formula; space group; method; remark; result
tetragonal Ni8Cu4Ga5In6Zn10; I4mm; ML-r²SCAN; -; enthalpy of formation -0.15 eV per atom
amorphous Al57La25Si18 oxide; -; an ML model of a learned potential; -; ρ_mass 3.83 g/cm3
trigonal V3Te4Se2; P3m1; ML-r²SCAN+rVV10; -; enthalpy of formation -0.54 eV per atom
amorphous Al59Si30Zn11 oxide; -; ML-r²SCAN+rVV10; a learned potential made the glass; modulus of elasticity 113 GPa
tetragonal AgBa2NSe (201) surface; P4/mmm; ML-r²SCAN; -; ionisation energy 2.70 eV
purple plague (111)–ML α-In2Se3 (octahedral indium down) interface; -; ML-r²SCAN+rVV10 with HSE06 band edges; this method failed a lab check; n-SBH -0.44 eV
monoclinic tribarium dinitride; C2/m; ML-r²SCAN; -; electron band mass 0.59 m_0
monoclinic RuZn6MnY4; P2; ML-r²SCAN; -; enthalpy of formation -0.37 eV per atom